# Machine-learning estimates

[ML-r2SCAN with hybrid band edges] MoSe2 monolayer covered by a-Ta0.8Al0.2O2.3 (remark: a learned potential made the glass; this method failed a lab check): conduction-edge offset (Ta0.8Al0.2O2.3 relative to MoSe2) = 0.79 eV
[ML-r2SCAN+rVV10] InZnAg2 (space group Fm-3m): intraband plasma frequency = 8.29 eV